Rough figures, taken from calculations and perturbed at random

When the first-neighbour pair formed by the Ga vacancy and the Sn-on-In substitution in InGaZnO4 (space group P2/m) (an ordered alloy) is calculated with approximate HSE06 (remark: the host may rearrange around Sn_In–v_Ga(+1)), the ε(+1/-1) measured down from the conduction band edge is 1.61 eV.

When a Be vacancy in wurtzite BeO is calculated with approximate HSE06, the location of ε(-1/-2) above the valence band edge is 1.75 eV.